| compound | symmetry | theory | highest magnetic moment on any atom [μ_B] |
|---|---|---|---|
| Hg3Rh5Fe2Li2 | Pmmm, No. 47 | ML-r²SCAN | 3.4 |
| W4Pd2Sn7Cu2Fe6 | R3, No. 146 | ML-r²SCAN | 2.6 |
| Ag16Be7MnGe8Se32 | I-4 | ML-r2SCANh | 4 |
| GeIrRuO6 | R3m | ML-r²SCAN | 0.9 |